Machine-learning estimates, not calculations

Im-3m Nb (110) on a Fd-3m ZrW2 (110) substrate was studied in ML-estimated r2SCAN+rVV10, where its W_sep equals 4.58 J m-2.